These calculated values have been blurred a little, so none is exact

With approximate HSE06, we obtain for one Sr atom in place of a host Zr atom with one F atom in an interstitial position as its nearest neighbour in monoclinic ZrO2 in P21/c (remark: Sr_Zr–F_i(0) can rearrange into a lower defect; the host may rearrange around Sr_Zr–F_i(0); Sr_Zr–F_i can rearrange into a lower defect; the host may rearrange around Sr_Zr(0); the host may rearrange around F_i(0); F_i can rearrange into a lower defect) a charge-neutral pair binding energy of 1.92 eV.